Learned estimates of DFT results for possibly hypothetical materials (not calculations)

ML-r²SCAN+rVV10 with HSE06 band edges run on Pmmn RuB2(001) on I4/mmm Ca4As2O(001) (remark: this method failed a lab check) finished: electron barrier = 0.66 eV
ML-r²SCAN+rVV10 with HSE06 band edges run on P6_3/mmc Ru(0001)/R-3 In6WO12(12-3-1) (remark: this method failed a lab check) finished: electron barrier = 0.42 eV
ML-r²SCAN+rVV10 with HSE06 band edges run on P4/nmm ZrSiSe(001) on Pbam PbZrO3(001) (remark: this method failed a lab check) finished: electron barrier = 2.46 eV
ML-r²SCAN+rVV10 with HSE06 band edges run on I4/mmm WSi2(001)/R-3m CuAlO2(01-12) (remark: this method failed a lab check) finished: electron barrier = 1.48 eV
ML-r²SCAN+rVV10 with HSE06 band edges run on C2/m Nb6C5(11-1)/I4_1/amd TiO2(101) (remark: this method failed a lab check) finished: electron barrier = 0.12 eV
ML-r²SCAN+rVV10 with HSE06 band edges run on Pm-3m PrHg(100)/R-3m B(01-12) (remark: this method failed a lab check; 4f levels left out) finished: electron barrier = 1.25 eV
ML-r²SCAN+rVV10 with HSE06 band edges run on Pm-3m LaPb3(110)/Pm-3m Ca3SbN(110) (remark: this method failed a lab check) finished: electron barrier = 0.70 eV
ML-r²SCAN+rVV10 with HSE06 band edges run on Pm-3m TmAu(100)/Fm-3m MgO(100) (remark: this method failed a lab check; 4f levels left out) finished: electron barrier = 2.04 eV
ML-r²SCAN+rVV10 with HSE06 band edges run on Pm-3m LuPd(100)/I4/mmm Ca2ZnN2(001) (remark: this method failed a lab check) finished: electron barrier = 0.63 eV
ML-r²SCAN+rVV10 with HSE06 band edges run on Pbcn Mo2C(101)/R3m MoS2(0001) (remark: this method failed a lab check) finished: electron barrier = 0.57 eV
ML-r²SCAN+rVV10 with HSE06 band edges run on P4/mmm MnAl(001)/Fm-3m KH(100) (remark: this method failed a lab check) finished: electron barrier = 1.12 eV
ML-r²SCAN+rVV10 with HSE06 band edges run on Pm-3m TiRu(110)/P2_1/c ZrO2(111) (remark: this method failed a lab check) finished: electron barrier = 1.10 eV
ML-r²SCAN+rVV10 with HSE06 band edges run on I4_1/amd WB(001)/Pm-3m BaSnO3(100) (remark: this method failed a lab check) finished: electron barrier = -0.26 eV
ML-r²SCAN+rVV10 with HSE06 band edges run on R-3m Bi4Se3(0001)/R3m MoS2(0001) (remark: this method failed a lab check) finished: electron barrier = 0.39 eV
ML-r²SCAN+rVV10 with HSE06 band edges run on P6_3/mmc WB2(0001)/C2/m SrBi2O4(100) (remark: this method failed a lab check) finished: electron barrier = 0.62 eV
ML-r²SCAN+rVV10 with HSE06 band edges run on Pm-3m LuPd(111) on Fm-3m Na2O(111) (remark: this method failed a lab check) finished: electron barrier = 0.31 eV
ML-r²SCAN+rVV10 with HSE06 band edges run on I4/mmm NbGa3(101)/Pnma YAlO3(100) (remark: this method failed a lab check) finished: electron barrier = 2.92 eV
ML-r²SCAN+rVV10 with HSE06 band edges run on Pnma TiSi(110)/P-3m1 CaMg2N2(10-11) (remark: this method failed a lab check) finished: electron barrier = 1.58 eV
ML-r²SCAN+rVV10 with HSE06 band edges run on Fm-3m Au(110)/Pa-3 ZnSe2(100), coincidence cell 2 (remark: this method failed a lab check) finished: electron barrier = 1.16 eV
ML-r²SCAN+rVV10 with HSE06 band edges run on I4/mcm CuAl2(110)/P-4m2 CdZnTe2(112) [zincblende (110)] (remark: this method failed a lab check) finished: electron barrier = 0.69 eV
ML-r²SCAN+rVV10 with HSE06 band edges run on Im-3m Fe(110)/R-3m RbLuSe2(10-14) (remark: this method failed a lab check) finished: electron barrier = 0.66 eV
ML-r²SCAN+rVV10 with HSE06 band edges run on Pm-3m LiTl(110)/P3_121 Se(10-10) (remark: this method failed a lab check) finished: electron barrier = 0.86 eV
ML-r²SCAN+rVV10 with HSE06 band edges run on Fm-3m Ag(111) on R-3m Bi2Se3(0001) (remark: this method failed a lab check) finished: electron barrier = -0.97 eV
ML-r²SCAN+rVV10 with HSE06 band edges run on P6/mmm YB2(11-20)/Fm-3m SrO(100) (remark: this method failed a lab check) finished: electron barrier = 0.97 eV